ZrRuRh2In2 (space group P3m1); ML-DFT-r2SCAN; cohesive energy: 5.17 eV/atom